Estimates from a network trained on simulations for possibly hypothetical materials (not simulated directly)

[ML-r2SCAN+rVV10] monoclinic ordered MgGeSb1.5P0.5 (C2, No. 5), (30-1) surface: ionization potential (IP) = 5.01 eV
[ML-r2SCAN meta-GGA] Li2TaNbO4 (Amm2), (001) surface: ionization potential (IP) = 1.58 eV
[ML-r2SCAN meta-GGA] columbite CdNb2O6, (010) surface: ionization potential (IP) = 7.81 eV
[ML-r2SCAN meta-GGA] rhombohedral GaSi2S (R-3m, No. 166), (0001) surface: ionization potential (IP) = 5.19 eV